Estimated by a model fitted to DFT

Compound & Space group & System & Method & Remark & Result \\
\hline
polar orthorhombic HfO2 & - & K_i-O_i pair & estimated HSE06 & shallow levels aren't counted & depth of the +1/-1 level below the CBM 4.01 eV \\
argutite (GeO2) & - & nearest-neighbour configuration of the Li_Ge substitutional defect and W on the Ge sublattice & estimated HSE06 & shallow levels aren't counted & energy of the +2/+1 transition below the conduction band bottom 3.61 eV \\
zinc-blende InP & - & Zn at an In site next to a P atom at an interstitial site & estimated HSE06 & shallow levels aren't counted & transition level below conduction band (+2/0) 0.7 eV \\
diamond-cubic Ge & Fd-3m & nearest-neighbor pair of an In_Ge substitution and an aluminum atom occupying a germanium site & ML-estimated HSE06 & shallow levels aren't counted & energy of the 0/-1 transition below the conduction band bottom 0.6 eV \\